Estimates, from a fitted model

Inset: Li2Cd3(SO3)4 (P-1); ML-estimated energy gap = 5.36 electronvolts.

Inset: CrAs2O6; ML-estimated energy gap = 3.23 electronvolts.

Inset: Li2Mg2In9Sb3N8; ML-estimated energy gap = 0.81 electronvolts.

Inset: cadmium magnesium telluride (Cd0.7Mg0.3Te); ML-estimated energy gap = 2.09 electronvolts.

Inset: aluminum gallium antimonide (Al0.36Ga0.64Sb) (F-43m); ML-estimated energy gap = 0.92 electronvolts.

Inset: LaI0.2Br0.8O; ML-estimated energy gap = 4.99 electronvolts.

Inset: YAg6OF5; ML-estimated energy gap = 2.29 electronvolts.